## amorphous Te/Ga-doped BaO (15 cation % Te and 7 cation % Ga)
ML-r2SCAN with HSE06's shift results
remark: a learned potential made the glass; this method failed a lab check
predicted Tauc gap: 3.66 eV

## R-3m CuInO2(01-12) on P21/c As2Se3(010)
ML-r2SCAN+rVV10 with HSE06 band edges results
valence band offset of CuInO<sub>2</sub> with respect to As<sub>2</sub>Se<sub>3</sub>: 0.21 eV

## Ta<sub>2</sub>Ni<sub>3</sub>S<sub>8</sub> [Pbam], Ta<sub>Ni</sub> center
ML-hybrid DFT (HSE06) results
remark: further charges may be stable
(+/0) defect level above the top of the valence band: 0.98 eV

## MgAl<sub>2</sub>TiN<sub>4</sub> [Pmn2<sub>1</sub>]
ML-DFT (r2SCAN) results
predicted energy band gap: 3.74 eV

## BeSnP<sub>2</sub> [I-42d], Rh<sub>Sn</sub> center
an ML model of the study of a defect (r2SCAN, against HSE06's band edges) results
remark: further charges may be stable
formation energy of the defect with the Fermi level at mid-gap, under growth conditions that favour it: 2.62 eV

## KNaBiTaO<sub>5</sub> [P4/nmm], (100) slab, from the bulk band edges
ML-hybrid DFT (HSE06) results
VBM depth below vacuum: 5.04 eV

## Ca<sub>4</sub>SnS<sub>5</sub> [I4], sulfur vacancy hopping, ion charge: -2, path: the easiest
ML-r2SCAN+rVV10 on a learned potential's paths results
diffusion barrier: 1.59 eV

## Y<sub>4</sub>CoO<sub>8</sub> [Cmmm], (110) slab
ML-DFT (r2SCAN) results
surface energy per unit area: 1.20 J m⁻²